- amorphous Sc35Al34Lu31 oxide: ML-r2SCAN+rVV10 (remark: a learned potential made the glass) energy of formation ΔEf -3.6 eV/atom